Surrogate-model predictions

Compound; Space group; System; Theory; Result
3C-SiC; F-43m; N_i-O_i complex; estimated HSE06; binding energy (attraction positive) for N_i(+1) + O_i(+1) → N_i–O_i(+2) 1.7 eV
monoclinic HfO2; -; first-neighbour pair formed by Ca occupying one Hf site and Na at an interstitial site; ML-estimated HSE06; charge-neutral pair binding energy 4.49 eV
β-Si3N4; -; Ge occupying one Si site and substitutional Sb on the Si site on neighbouring sites; ML-predicted HSE06; binding energy in the neutral charge state 0.01 eV
rutile SnO2; -; Nb_Sn substitution next to niobium replacing a tin atom; ML-HSE06; reaction energy gain for Nb_Sn(+1) + Nb_Sn(+1) → Nb_Sn–Nb_Sn(+2) -0.18 eV
wurtzite AlN; P63mc; complex of Mn replacing an Al atom and a Mn_i interstitial; ML-HSE06; binding energy (positive if they attract) (Mn_Al(-1) + Mn_i(+1) → Mn_Al–Mn_i(0)) 1.56 eV
zinc-blende GaSb; F-43m; Ni substituting for Ga paired with the F_Sb substitutional defect at nearest-neighbour distance; ML-HSE06; energy lowering upon pairing, F_Sb(+2) + Ni_Ga(-1) → F_Sb–Ni_Ga(+1) 0.8 eV
low quartz (SiO2); -; Ge in place of one Si atom paired with interstitial Li; estimated HSE06; binding energy evaluated at the conduction band's bottom 2.07 eV
InGaZnO4; P2/m; Sn replacing a Zn atom paired with Y in place of one In atom, an ordered alloy; ML-predicted HSE06; binding energy (positive if they attract) (Fermi level at the valence band's top) 0.02 eV
monoclinic ZrO2; P21/c; nearest-neighbor pair of tantalum on the zirconium site and a B_Zr substitution; ML-estimated HSE06; fixed-charge binding energy (q = -2) 0.38 eV
bixbyite In2O3; -; Li atom at an interstitial site beside an O vacancy; estimated HSE06; charge-conserving binding energy for v_O(+2) + Li_i(+1) → v_O–Li_i(+3) -0.63 eV
HfZrO4; Pc; Te on O's site next to Ti on Hf's site, an ordered alloy; surrogate HSE06; reaction energy gain for Te_O(0) + Ti_Hf(-1) → Te_O–Ti_Hf(-1) 0.82 eV
sapphire (Al2O3); -; complex of an extra, interstitial Cl atom and a H interstitial; ML-estimated HSE06; binding energy (positive if they attract) (Cl_i(-1) + H_i(-1) → Cl_i–H_i(-2)) 0.16 eV
β-Ga2O3; C2/m; nearest-neighbour pair of the P_O substitutional defect and the H interstitial; surrogate HSE06; pair binding energy at total charge 0 0.98 eV
zinc-blende BAs; -; one C atom in place of a host B atom paired with the La-on-B substitution at nearest-neighbour distance; estimated HSE06; binding energy for E_F pinned at the valence band's top 0.48 eV
c-Si; -; extra Mn atom between lattice sites and Te substituting for Si side by side; ML-estimated HSE06; binding energy evaluated at the valence band's top -0.88 eV
zinc-blende InP; -; Ca replacing an In atom next to substitutional Sn on the In sublattice; surrogate HSE06; binding energy (positive if they attract) (Ca_In(-1) + Sn_In(+1) → Ca_In–Sn_In(0)) 0.3 eV